* ThGe (103) (space group I4_1/amd, no. 141): ML-r2SCAN+rVV10 E_vac − EF 3.47 eV
* Zr2Ti2C3 (space group C2/m), (101) surface: ML-DFT-r2SCAN E_vac − EF 3.47 eV